Estimates for ideal, clean interfaces

1. Co(0001) on ZnGa2O4(001) (spinel structure): estimated r²SCAN+rVV10 (remark: this method failed a lab check: a work of adhesion's change between two substrates) work of separation 1.41 J/m²
2. tetragonal AgLaOS(102) covered by α-Ge3N4(10-10): estimated r²SCAN+rVV10 work of separation 1.32 J/m²
3. rhombohedral KNdS2(0001) covered by CrB-type TaB(010): estimated r²SCAN+rVV10 (remark: this method failed a lab check: work of separation) work of separation 0.66 J/m²
4. cubic V3Si(110) covered by hexagonal LaZn5(0001): estimated r²SCAN+rVV10 work of separation 3.65 J/m²
5. Fe(110)/Y2SiO5(001) (X2 oxyorthosilicate type): estimated r²SCAN+rVV10 (remark: this method failed a lab check: a work of adhesion's change between two substrates) work of separation 1.11 J/m²
6. I-42d CuGaS2(101) on R-3m LiRhO2(0001): estimated r²SCAN+rVV10 work of separation 0.43 J/m²
7. cubic FeNi3(111) covered by tetragonal TiSb2(110): estimated r²SCAN+rVV10 work of separation 2.98 J/m²
8. α-NdB3O6(10-1) covered by fcc Al(110): estimated r²SCAN+rVV10 (remark: this method failed a lab check: work of separation) work of separation 0.68 J/m²
9. tetragonal CuInSe2(101) covered by tetragonal TlInSe2(100): estimated r²SCAN+rVV10 work of separation 0.39 J/m²
10. trigonal AgScSe2(0001) covered by cubic GaAs(111)B: estimated r²SCAN+rVV10 work of separation 1.34 J/m²
11. Pm-3m HfIr3(100) on P4/nmm PaAs2(001): estimated r²SCAN+rVV10 work of separation 4.88 J/m²
12. rhombohedral Al2O3(01-12) covered by tetragonal PtS(101): estimated r²SCAN+rVV10 work of separation 0.79 J/m²